Machine-learning estimates, not calculations

Cu3Ge (100) [Pmmn]/NaNO3 (0001) [R-3c] stack
functional: surrogate r2SCAN+rVV10
remark: this method failed a lab check: work of separation
work of separation per unit area: 0.29 J/m²